Surrogate-model predictions (not first-principles results).

Formula  Theory  Remark  Formation energy [eV per atom]
silicon titanium oxynitride glass (Ti/(Si+Ti) = 0.09, N/(N+O) = 0.27)  ML-r2SCAN meta-GGA  a learned potential made the glass  -2.33
Ge₀.₀₅Si₀.₁Sb₀.₁₂Te₀.₃₂S₀.₄₁ glass  ML-r2SCAN+D3  a learned potential made the glass  -0.24
Ga₀.₂₄Ge₀.₆Si₀.₀₅As₀.₁₁ glass  ML-r2SCAN+D3  a learned potential made the glass  -0.25
Ge₀.₀₉Sb₀.₁₁Se₀.₈ glass  ML-r2SCAN+D3  a learned potential made the glass  -0.05
amorphous Si65Al31Ta4 oxide  ML-r2SCAN meta-GGA  a learned potential made the glass  -2.96
aluminum oxynitride glass (N/(N+O) = 0.26)  ML-r2SCAN meta-GGA  a learned potential made the glass  -2.54
amorphous Si86Al14 oxynitride with 40% N  ML-r2SCAN meta-GGA  a learned potential made the glass  -2.09
As₀.₀₄Te₀.₀₈Se₀.₈₈ glass  ML-r2SCAN+D3  a learned potential made the glass  0.08
Si₀.₄₆La₀.₃₅Y₀.₁₉O₁.₇₃ glass  ML-r2SCAN meta-GGA  a learned potential made the glass  -3.41
amorphous Ga34Si16As9Te35Se6  ML-r2SCAN+D3  a learned potential made the glass  -0.23
Ga₀.₂₁As₀.₀₈Te₀.₁₇Se₀.₅₄ glass  ML-r2SCAN+D3  a learned potential made the glass  -0.28
amorphous Si9Ge9Se59S23  ML-r2SCAN+D3  a learned potential made the glass  -0.15
silicon aluminum magnesium yttrium oxynitride glass (Al/(Si+Al+Mg+Y) = 0.33, Mg/(Si+Al+Mg+Y) = 0.2, Y/(Si+Al+Mg+Y) = 0.1, N/(N+O) = 0.26)  ML-r2SCAN meta-GGA  a learned potential made the glass  -2.55
Ga₀.₀₄Ge₀.₄₅Si₀.₂S₀.₃₁ glass  ML-r2SCAN+D3  a learned potential made the glass  -0.17
germanium strontium yttrium oxynitride glass (Sr/(Ge+Sr+Y) = 0.19, Y/(Ge+Sr+Y) = 0.19, N/(N+O) = 0.05)  ML-r2SCAN meta-GGA  a learned potential made the glass  -2.52
Ga₀.₂₇Si₀.₀₈Te₀.₁₃S₀.₅₂ glass  ML-r2SCAN+D3  a learned potential made the glass  -0.54
Si₀.₁₃As₀.₄₃Te₀.₃₁Se₀.₁₃ glass  ML-r2SCAN+D3  a learned potential made the glass  0.03
amorphous Si84Mg16 oxide  ML-r2SCAN meta-GGA  a learned potential made the glass  -2.91
Ga₀.₁₃Ge₀.₂₅Se₀.₁₄S₀.₄₈ glass  ML-r2SCAN+D3  a learned potential made the glass  -0.38
Si₀.₅₆Al₀.₂₇Mg₀.₁₇O₁.₆₉₅ glass  ML-r2SCAN meta-GGA  a learned potential made the glass  -2.97
Al₀.₆La₀.₃₁Si₀.₀₉O₁.₅₄₅ glass  ML-r2SCAN meta-GGA  a learned potential made the glass  -3.32
Ga₀.₁₉Ge₀.₁₅Si₀.₀₇Sb₀.₄₅S₀.₁₄ glass  ML-r2SCAN+D3  a learned potential made the glass  -0.13
Si₀.₂₅As₀.₃₁Te₀.₃Se₀.₁₄ glass  ML-r2SCAN+D3  a learned potential made the glass  0.00
tantalum silicon yttrium scandium oxynitride glass (Si/(Ta+Si+Y+Sc) = 0.15, Y/(Ta+Si+Y+Sc) = 0.13, Sc/(Ta+Si+Y+Sc) = 0.04, N/(N+O) = 0.4)  ML-r2SCAN meta-GGA  a learned potential made the glass  -2.21